InBa₃Sn₂ (space group Cmmm, no. 65) by ML-DFT (r2SCAN) → figure of merit ρλ along the optimal transport axis 22.7 ×10⁻¹⁶ Ω m²
Ca₆LaAg₅Au₂ (space group Immm, no. 71) by ML-DFT (r2SCAN) → figure of merit ρλ along the optimal transport axis 16.0 ×10⁻¹⁶ Ω m²